These calculated values have been blurred a little, so none is exact

1. elemental silicon (Si), nearest-neighbor Au_Si–H_i pair: approximate DFT-HSE06 complex binding energy (neutral defects, energy released on pairing) 1.64 eV
2. tetragonal SrTiO3 [I4/mcm], vacancy of Ti next to interstitial H: approximate DFT-HSE06 (remark: sensitive to the host's soft mode; the perfect host can distort, which the reference lacks; the host may rearrange around v_Ti–H_i(+1); the host may rearrange around v_Ti(0); v_Ti can rearrange into a lower defect) complex binding energy (Fermi level at the host's own trapped hole's level, energy released on pairing) 1.28 eV
3. 4H-carborundum, nearest-neighbor Ga_Si–S_C pair: approximate DFT-HSE06 complex binding energy (neutral defects, energy released on pairing) 3.22 eV
4. gallium(III) nitride (GaN), nearest-neighbor Al_Ga–B_Ga pair: approximate DFT-HSE06 complex binding energy (n-type limit, EF = Ec, energy released on pairing) 0.1 eV